{"compound": "KHg2Cl5", "space_group": "P2_1/m, #11", "method": "ML-r2SCAN+rVV10", "mean electron mass [electron masses]": 0.57}
{"compound": "NaSrBO3", "space_group": "P21/c", "method": "ML-DFT-r2SCAN", "mean electron mass [electron masses]": 0.52}
{"compound": "La2AlCrO6", "space_group": "P2_1/c, #14", "method": "ML-DFT-r2SCAN", "mean electron mass [electron masses]": 1.49}
{"compound": "Te9H11Br2BO2", "space_group": "P-1", "method": "ML-r2SCAN+rVV10", "mean electron mass [electron masses]": 0.67}